ML estimates (not first-principles results)

At the ML-DFT-r2SCAN level, BaCuCr2O8 (space group P-1) shows a hole effective mass m_p* of 9.2 m₀.

According to ML-DFT-HSE06, Zn4O(PO4)2 (space group P21) has an estimated energy band gap of 4.88 eV.

According to ML-RPBE, the (100) face of Hf6Ta2Ti6Al5In5 (space group Amm2) has a RPBE adsorption energy of OH of -1.99 eV.

At the ML-r²SCAN+rVV10 with HSE06 band edges level, P63/mmc InSe(0001) on R-3c Ga2O3(0001) shows a band offset VBM(InSe) − VBM(Ga2O3) of 1.40 eV.